| Compound | Symmetry | Functional | Result |
|---|---|---|---|
| orthorhombic Ta2Ti2O9 | Cmcm | ML-r²SCAN | D_calc 5.87 g/cm^3 |
| C5Li11O6As | P-1 | ML-r2SCAN+rVV10 shifted to the HSE06 gap | direct optical absorption coefficient α at λ = 589 nm 0.0 per μm |